At the ML-r2SCAN level, a-SiO₂/(Na,Pm)Ox/a-HfO₂ (Na:Pm = 75:25 in the interlayer) (remark: a learned potential made the glass; this method failed a lab check; the HfO2 is largely crystalline) shows a ΔVth of -1.37 V. At the ML-r2SCAN+rVV10 level, amorphous Ge24Se63S13 (remark: a learned potential made the glass) shows a ρ of 3.9 g/cc. At the ML-HSE06 level, a substitutional S impurity at the Ge site (SGe) in CaMgGe (Pnma) (remark: further charges may be stable) shows a (+/0) defect level above the top of the valence band of 0.3 eV. At the ML-r2SCAN+rVV10 level, Zr₂Al(0001) (P6₃/mmc) shows a surface formation energy of 2.1 J/m2. According to ML-r2SCAN with HSE06 band edges, a substitutional F impurity at the O site (FO) in layered lithium niobite (in the growth regime where the defect forms most readily) (remark: further charges may be stable) has a formation energy with the Fermi level at midgap of 2.2 eV. At the ML-r2SCAN level, AgV/ZrO₂, with 4.5 O/nm² at the interface (remark: a learned potential made the glass) shows an ideal work of separation with unrelaxed surfaces of 2.7 J/m2. According to ML-r2SCAN, CoGa/Al₂O₃ (remark: a learned potential made the glass) has an ideal work of separation with unrelaxed surfaces of 0.7 J/m2. According to ML-r2SCAN, NiPd₆Ag (P4/mmm) has a plasma frequency ωp of 5.4 eV. According to ML-r2SCAN+rVV10, Sr(0001) [P6₃/mmc] on top of AlSb(111)A [F4̄3m], coincidence cell 2 (remark: this method failed a lab check) has an interfacial work of separation of 1.6 J/m2. At the ML-r2SCAN+rVV10 with HSE06 band edges level, monolayer ZrNCl on Ga(010) (remark: this method failed a lab check) shows a Schottky barrier to the conduction band of 0.2 eV. At the ML-HSE06 with spin–orbit coupling level, the Mg₀.₂₅Zn₀.₇₅Se–GaAs heterointerface, coherently strained to (001)-oriented GaAs (remark: this method failed a lab check) shows a valence band offset of Zn₀.₇₅Mg₀.₂₅Se with respect to GaAs of -1.1 eV. At the ML-r2SCAN+rVV10 level, Rh5Ga5Sb (P3m1) shows a formation energy of -0.6 eV/atom. According to ML-r2SCAN, YMg₃V₂(010) (C2/m) has a surface formation energy of 1.0 J/m2. According to ML-PBEsol, SrAl₅(213̄1) (P6/mmm) has a surface formation energy of 1.0 J/m2. At the ML-r2SCAN level, a-Fe–Zr–B (77 at.% Fe, 6 at.% Zr and 17 at.% B) (remark: a learned potential made the glass) shows a ρ of 7.3 g/cc. According to ML-r2SCAN, crystalline IrW/HfO₂, with 2 O/nm² at the interface (remark: a learned potential made the glass; this method failed a lab check) has an eWF of 4.6 eV. According to ML-r2SCAN+rVV10 with HSE06 band edges, Pt₂Si(100) [I4/mmm] on an Al₄CO₄(010) [Cmc2₁] substrate (remark: this method failed a lab check) has a Schottky barrier to the conduction band of 2.2 eV. At the ML-r2SCAN+rVV10 with HSE06 band edges level, a K(110)/β-gallia-type Ga₂O₃(100) stack shows a Schottky barrier to the conduction band of -0.3 eV. At the ML-r2SCAN level, HfAu/HfO₂ (remark: a learned potential made the glass; this method failed a lab check) shows an eWF of 3.6 eV. At the ML-r2SCAN+rVV10 with HSE06 band edges level, Nb₃Ge(111) [Pm3̄n] on a ZrO₂(111) [Fm3̄m] substrate (remark: this method failed a lab check) shows a Schottky barrier to the conduction band of 1.0 eV. At the ML-HSE06 level, Be2ICl3 (Cm) shows an estimated band gap Eg of 6.3 eV. At the ML-r2SCAN level, Mg₁₂Zn₃AlSe₁₆(0001) (R3m) shows a surface formation energy of 0.5 J/m2. At the ML-r2SCAN, quasi-harmonic to first order level, Lu₃Au₃Sb₄ (I4̄3d) shows an αV/3 at 300 K (r2SCAN) of 14 ×10⁻⁶ K⁻¹. According to ML-r2SCAN+rVV10, Y₄Al₃Bi₃Te₁₅ (R3) (remark: without LO-TO splitting) has a top zone-centre optical mode of 321 cm⁻¹. According to ML-r2SCAN+rVV10, Cs₂MgZnP₂ (Ibam) has a formation energy of -0.7 eV/atom. At the ML-r2SCAN level, Ho₂PdSb₆ (Cmmm) shows a formation energy of -0.6 eV/atom. According to ML-r2SCAN+rVV10, HoTl(110) [Pm3̄m] on top of CdSe(110) [F4̄3m] (remark: this method failed a lab check) has an interfacial work of separation of 1.4 J/m2. At the ML-r2SCAN+rVV10 with HSE06 band edges level, ML PtS₂ contacted by Nb₂CS₂ (remark: this method failed a lab check) shows a Schottky barrier to the conduction band of 1.4 eV. At the ML-r2SCAN+rVV10 with HSE06 band edges level, I41md NbAs(001) on I4/mcm AgAuF4(100) (remark: this method failed a lab check) shows a Schottky barrier to the conduction band of 1.1 eV. At the ML-RPBE level, Zr₅Ge₂Sb₂(100) (Cmce) shows an energy of hydrogen adsorption with the revised Perdew–Burke–Ernzerhof (RPBE) functional of -0.6 eV. According to ML-r2SCAN+rVV10 with HSE06 band edges, Pnma Co2Si(001) on P2/c ScNbO4(010) (remark: this method failed a lab check) has a Schottky barrier to the conduction band of 1.1 eV. According to ML-r2SCAN, Mg₂ZnO₃(010) (Imm2) has a surface formation energy of 1.4 J/m2.